# Predictions of a model fitted to DFT for known or invented materials (not first-principles results)

Formula & Space group & System & Functional & Remark & Result \\
\hline
cubic La2O3 (110) on top of orthorhombic GdAlO3 (001) & - & - & ML-r²SCAN+rVV10 with HSE06 band edges & 4f levels left out & valence band offset of La2O3 with respect to GdAlO3 0.5 eV \\
GaAl2Sb3 & Cc & point defect Mg_Ga & ML-r²SCAN+rVV10 with HSE06 band edges & further charges may be stable & acceptor level (-/0) above Ev 0.0 eV \\
Ti5In13Ga15Sn39(100) slab & Pm & - & ML-r²SCAN & - & γ_surf 0.5 J m-2 \\
hexagonal NbSe2 (0001)/monoclinic HfZrO4 (001) [ferroelectric hafnia (100)] interface & - & - & ML-r²SCAN+rVV10 with HSE06 band edges & this method failed a lab check & Schottky barrier height for electrons 3.0 eV \\
melt-quenched amorphous (ZrO2)0.49(Al2O3)0.213(TiO2)0.219(B2O3)0.077 & - & - & ML-r²SCAN with HSE06's shift & a learned potential made the glass; this method failed a lab check & estimated Tauc gap energy ET 4.4 eV \\
melt-quenched amorphous Si5As22Te14Se59 & - & - & ML-HSE06 & a learned potential made the glass & estimated band gap Eg excluding band-tail states 2.0 eV \\
Sr3Sc7W2N11 & R-3m & neutral point defect Vac_N, N-rich conditions & ML-r²SCAN & - & E_form 3.2 eV \\
Mg2Si3O8 & C2/m & - & ML-r²SCAN & - & electronic part of the relative permittivity at the r²SCAN level 2.9 \\
Sb2Se3 bilayer & - & - & ML-r²SCAN+rVV10 & this method failed a lab check & interlayer separation energy 0.30 J m-2 \\
Pb3BaRu4O14(11-20) slab & R-3m & - & ML-r²SCAN & - & γ_surf 1.0 J m-2 \\
Bi4Te3S3 bilayer & - & - & ML-r²SCAN+rVV10 & this method failed a lab check & interlayer separation energy 0.28 J m-2 \\
Ag3TeS3Cl & R3m & - & ML-r²SCAN & - & static εr 9 \\
monolayer PtSe2 on TaSe2 & - & - & ML-r²SCAN+rVV10 with HSE06 band edges & this method failed a lab check & Schottky barrier height for electrons 1.3 eV \\
Eu2Pb(112) slab & Pnma & - & ML-RPBE & - & ΔE_OH* (RPBE) -2.0 eV \\
Ti2RhPd9 & P4/mmm & - & ML-r²SCAN & - & estimated energy band gap 0.0 eV \\
interface of β-AlIn0.25Ga0.75O3 with β-(Al0.75In0.25)2O3, coherently strained to (001)-oriented β-AlGaO3 & - & - & an ML model of a dielectric-dependent hybrid with spin–orbit coupling & this method failed a lab check & valence band offset of β-AlIn0.25Ga0.75O3 with respect to β-Al1.5In0.5O3 0.1 eV \\